| Formula | Method | Remark | Barrier height ΦBn [eV] |
|---|---|---|---|
| Ru2Si on BAs(110) | ML-r²SCAN with HSE06 band edges | this method failed a lab check | 1.42 |